Calculated results with some random noise added

Formula  Symmetry  System  Theory  Remark  Result
4H-SiC  P63mc  complex of substitutional P on the Si sublattice and a F atom at an interstitial site  approximate HSE06  -  binding energy (attraction positive) for P_Si(+1) + F_i(-1) → P_Si–F_i(0) 0.88 eV
Hf0.5Zr0.5O2 in hafnia's polar orthorhombic form, with Hf and Zr in alternate (001) planes  -  La substituting for Hf paired with the O vacancy  approximate HSE06  -  (0/-1) level measured from the valence band maximum 4.86 eV
m-ZrO2  -  nearest-neighbor pair of an O atom at an interstitial site and a Nb atom occupying a Zr site  approximate HSE06  Nb_Zr–O_i(+1) is lower with its parts further apart  transition level above valence band (+2/+1) 0.9 eV